Estimated by a model fitted to DFT

formula; method; remark; work of interfacial separation [J/m^2]
Pm3̄m FeCo(110) deposited on Im3̄m niobium(111); estimated r2SCAN+rVV10; -; 4.28
P6/mmm NbAu₂(112̄0) deposited on P6₃/m silicon nitride (101̄0); estimated r2SCAN+rVV10; this method failed a lab check: work of separation; 2.77